At the ML-DFT-r2SCAN level, Mg$_{4}$Sc$_{2}$Si$_{3}$As$_{4}$Pd$_{4}$ (space group #12) shows a Drude plasma energy ħΩ_p of 2.88 eV.

According to ML-r²SCAN+rVV10, KNp$_{2}$Se$_{6}$ (space group #71) has a Drude plasma energy ħΩ_p of 2.54 eV.

According to ML-DFT-r2SCAN, La$_{9}$Zn$_{3}$Sn$_{6}$Po (space group #12) has an intraband plasma energy at the r2SCAN level of 1.46 eV.

At the ML-DFT-r2SCAN level, Y$_{3}$MgPd$_{3}$In$_{2}$ (space group #38) shows a Drude plasma energy ħΩ_p of 3.70 eV.

According to ML-DFT-r2SCAN, Al$_{2}$Ge$_{5}$Ir$_{2}$OsAu (space group #67) has a Drude plasma energy ħΩ_p of 2.90 eV.

At the ML-DFT-r2SCAN level, FeH$_{2}$Pd$_{2}$Pt$_{2}$W (space group #5) shows a Drude plasma energy ħΩ_p of 3.15 eV.

According to ML-r²SCAN+rVV10, RuSr2Al2 (space group Cmc21) has a Drude plasma energy ħΩ_p of 2.91 eV.

At the ML-DFT-r2SCAN level, In$_{3}$Ga$_{3}$FeNi$_{9}$ (space group #225) shows a Drude plasma energy ħΩ_p of 4.73 eV.

At the ML-DFT-r2SCAN level, La$_{2}$CoCuC (space group #123) shows a Drude plasma energy ħΩ_p of 2.99 eV.

At the ML-DFT-r2SCAN level, Sc$_{11}$Zn$_{8}$Fe$_{2}$Ru$_{3}$Au$_{6}$ (space group #123) shows a Drude plasma energy ħΩ_p of 2.82 eV.

At the ML-DFT-r2SCAN level, La$_{4}$Sc$_{5}$RhAu (space group #10) shows a Drude plasma energy ħΩ_p of 2.03 eV.

At the ML-DFT-r2SCAN level, CaTaSb (space group #139) shows a Drude plasma energy ħΩ_p of 2.98 eV.

According to ML-DFT-r2SCAN, La$_{3}$Zr$_{2}$VN$_{6}$ (space group #139) has a Drude plasma energy ħΩ_p of 2.72 eV.

According to ML-DFT-r2SCAN, Mn$_{9}$Fe (space group #123) has a Drude plasma energy ħΩ_p of 3.77 eV.

At the ML-r²SCAN+U level, CeY2O4 (space group Pbam) shows a Drude plasma energy ħΩ_p of 1.48 eV.

According to ML-DFT-r2SCAN, Fe$_{6}$Ir$_{5}$Ga (space group #12) has a Drude plasma energy ħΩ_p of 3.25 eV.

According to ML-DFT-r2SCAN, Mg2CuZn (space group C2/m) has a Drude plasma energy ħΩ_p of 6.86 eV.

According to ML-r²SCAN+U, CaMn$_{7}$Zn$_{4}$Cr$_{4}$O$_{24}$ (space group #65) has a Drude plasma energy ħΩ_p of 0.91 eV.

According to ML-DFT-r2SCAN, Sc$_{3}$Ru$_{2}$Ga$_{4}$ (space group #12) has a Drude plasma energy ħΩ_p of 2.82 eV.

According to ML-DFT-r2SCAN, Y$_{21}$Zr$_{2}$Rh$_{9}$Au$_{4}$ (space group #123) has a Drude plasma energy ħΩ_p of 2.29 eV.

At the ML-DFT-r2SCAN level, NiAg$_{2}$Zn$_{5}$ (space group #139) shows a Drude plasma energy ħΩ_p of 7.55 eV.

According to ML-DFT-r2SCAN, Ac12Mn4Si15Ge5 (space group P-62m) has a Drude plasma energy ħΩ_p of 1.43 eV.

At the ML-r²SCAN, from the Fermi surface level, Zr$_{2}$AgIn (space group #139) shows a directionally averaged Drude plasma energy of 4.14 eV.

According to ML-DFT-r2SCAN, Sr$_{3}$AlZnPdAu$_{3}$ (space group #166) has a Drude plasma energy ħΩ_p of 3.93 eV.

At the ML-DFT-r2SCAN level, Ti$_{3}$VGa$_{2}$C$_{2}$ (space group #156) shows a Drude plasma energy ħΩ_p of 3.05 eV.

According to ML-DFT-r2SCAN, Hf$_{5}$Mg$_{2}$Be$_{5}$Ni$_{12}$ (space group #8) has a Drude plasma energy ħΩ_p of 2.92 eV.

According to ML-DFT-r2SCAN, MgWPd2 (space group P4/mmm) has a Drude plasma energy ħΩ_p of 5.73 eV.

According to ML-DFT-r2SCAN, Pd$_{5}$CuAs (space group #123) has a Drude plasma energy ħΩ_p of 5.11 eV.

According to ML-DFT-r2SCAN, Zr$_{6}$Ge$_{5}$Cu (space group #161) has a Drude plasma energy ħΩ_p of 2.54 eV.

According to ML-DFT-r2SCAN, Rh$_{2}$Co (space group #140) has a Drude plasma energy ħΩ_p of 5.47 eV.

At the ML-DFT-r2SCAN level, PtAu$_{4}$NO$_{2}$F$_{2}$ (space group #12) shows a Drude plasma energy ħΩ_p of 2.16 eV.

At the ML-DFT-r2SCAN level, PdAu$_{8}$In$_{2}$ (space group #44) shows a Drude plasma energy ħΩ_p of 6.34 eV.